ML-LDA gives Sc4N (P-3m1) an enthalpy of formation of -0.88 eV per atom.
ML-r2SCAN predicts that Rb4Be3O5(100) surface (C2/c) has a surface energy of 0.36 J/m^2.
ML-r2SCAN+rVV10 predicts that monolayer MoTe2 on 1T-TaS2 has a work per unit area to rigidly separate the interface of 0.34 J/m^2.
ML-r2SCAN+rVV10 predicts that amorphous In48Ca27W16Si9 oxide (remark: a learned potential made the glass) has a density of 5.66 g/cc.